{"compound": "BeCrDy3Se7", "space_group": "P63", "method": "ML-DFT-r2SCAN", "remark": "4f levels left out", "estimated band gap volume deformation potential [eV]": 2.50}